Surrogate-model predictions

Task: estimate the ML-estimated r²SCAN+rVV10 result for fcc Cu(110) on orthorhombic Ag2BaSnSe4(001) (remark: this method failed a lab check: work of separation).
Answer: interface separation energy 1.56 J/m2

Q: What does ML-estimated r²SCAN+rVV10 give for I41/amd Sn(110) on Pnma Co2Si(001)?
A: The interface separation energy is 2.6 J/m2.

Task: estimate the ML-estimated r²SCAN+rVV10 result for P4/mmm MnPt(110) on C2/m TiO(20-1).
Answer: interface separation energy 2.85 J/m2

Q: What does ML-estimated r²SCAN+rVV10 give for R-3m YOF(01-12) on Fm-3m CdF2(111)?
A: The interface separation energy is 1.61 J/m2.

Task: estimate the ML-estimated r²SCAN+rVV10 result for P6/mmm ZrB2(11-20) on P-421m AgYTe2(101) (remark: this method failed a lab check: work of separation).
Answer: interface separation energy 1.7 J/m2

Task: estimate the ML-estimated r²SCAN+rVV10 result for cubic TiCoSb(110) on cubic NaCl(100).
Answer: interface separation energy 0.43 J/m2

Q: What does ML-estimated r²SCAN+rVV10 give for chalcopyrite AgInTe2(001) on cubic MgSe2(100)?
A: The interface separation energy is 0.44 J/m2.

Task: estimate the ML-estimated r²SCAN+rVV10 result for rhombohedral KLaO2(10-14) on cubic LaN(100).
Answer: interface separation energy 1.44 J/m2

Task: estimate the ML-estimated r²SCAN+rVV10 result for hexagonal Ti2InN(0001) on monoclinic NbSb2(10-1).
Answer: interface separation energy 2.76 J/m2

Task: estimate the ML-estimated r²SCAN+rVV10 result for P63/mmc MnSb(10-10) on Fm-3m CaSe(100) (remark: this method failed a lab check: work of separation).
Answer: interface separation energy 0.36 J/m2

Q: What does ML-estimated r²SCAN+rVV10 give for cubic ScAl3(100) on cubic MgPd(100)?
A: The interface separation energy is 3.72 J/m2.

Q: What does ML-estimated r²SCAN+rVV10 give for Sn(100) on In2O3(01−12) (corundum structure) (remark: this method failed a lab check: a work of adhesion's change between two substrates)?
A: The work of interfacial separation per unit area is 1.16 J/m2.